Task: estimate the ML-r2SCAN+U result for Te2O(NO4) (I41/amd, #141).
Answer: reflectance (λ = 633 nm) 14.8 %

Q: What does ML-DFT-r2SCAN give for Rb2Pd4WSe6 (P4/mmm, #123)?
A: The average volume per atom is 26.8 Å³/atom.

Q: What does ML-r2SCAN+U shifted to the HSE06 gap give for Pa12Ta4TeMo3O48 (P212121)?
A: The direct optical absorption coefficient α at λ = 589 nm is 0.0 per μm.

Q: What does ML-r2SCAN+rVV10 give for K4Bi3As (R3m, #160)?
A: The speed of sound (transverse waves) is 1.32 km/s.

Task: estimate the ML-DFT-r2SCAN result for Ca2Rh3Al3B4 (P2/m, #10).
Answer: elastic stiffness C12 78 GPa

Q: What does ML-r2SCAN+rVV10 and r2SCAN give for Ba2CaIn2As4 (C2/m)?
A: The highest LO frequency of the IR-active modes is 246 cm⁻¹.

Q: What does ML-r2SCAN+rVV10 give for HgGa4Sb4Se (P6222, #180)?
A: The predicted direct band gap is 0.22 eV.

Task: estimate the ML-DFT-r2SCAN result for TbPdGe (Pnma, #62).
Answer: figure of merit ρ_0λ 17.7 ×10⁻¹⁶ Ω m²

Task: estimate the ML-DFT-r2SCAN result for NbV3Zn2Fe2Pt4 (Pm, #6).
Answer: width of the hyperbolic region 0.000 eV

Task: estimate the ML-DFT-r2SCAN result for KNaNdNbO5 (P4/nmm, #129) (temperature: 300 K).
Answer: κ_lat (grain size 100 nm) 2.07 W/(m·K)

Q: What does ML-DFT-r2SCAN give for IrRe2 (P63/mmc)?
A: The elastic stiffness C11 is 624 GPa.

Q: What does ML-r2SCAN+U give for Cu2PbO2 (C2/c, #15)?
A: The phonon free energy F_ph(1000 K) is -348 meV/atom.

Q: What does ML-DFT-r2SCAN give for Ni3Pd7 (R3c, #161)?
A: The A_U is 0.47.

Q: What does ML-r2SCAN+rVV10 give for La2Al4Zn6NiAg4 (P3, #143)?
A: The average volume per atom is 18.0 Å³/atom.

Task: estimate the ML-DFT-r2SCAN result for Sn3MgAg (Cmcm, #63).
Answer: ρλ along the worst axis 25.7 ×10⁻¹⁶ Ω m²

Task: estimate the ML-r2SCAN+U result for SnTaRuO6 (P42nm, #102).
Answer: phonon free energy F_ph(200 K) 61.5 meV/atom

Q: What does ML-DFT-r2SCAN give for SrMg9Ag2 (I41/amd, #141)?
A: The magnetic moment is 0.000 Bohr magnetons per atom.

Q: What does ML-r2SCAN shifted to the HSE06 gap give for SnMnHgSe3 (Cmcm, #63)?
A: The energy at which direct absorption first reaches 1 per micrometre is 1.44 eV.

Task: estimate the ML-DFT-r2SCAN result for LaCoAg (Cmcm, #63).
Answer: bare conduction-electron plasma energy E_p 2.77 eV

Q: What does ML-r2SCAN+rVV10 give for Ga2GeSe5 (P21, #4)?
A: The average volume per atom is 25.8 Å³/atom.

Q: What does ML-r2SCAN+rVV10 give for GeBN2I (P1, #1)?
A: The predicted direct band gap is 2.33 eV.

Task: estimate the ML-r2SCAN+rVV10 result for the Cu(100) (Fm-3m)/ScAlO3(001) (Pnma) interface.
Answer: interfacial dipole shift 0.69 eV

Task: estimate the ML-DFT-r2SCAN result for La3UO6Cl3 (P63/m, #176).
Answer: average volume per atom 17.1 Å³/atom

Q: What does ML-r2SCAN shifted to the HSE06 gap give for KCrCu2F8 (I422, #97)?
A: The Δn at 589 nm is 0.059.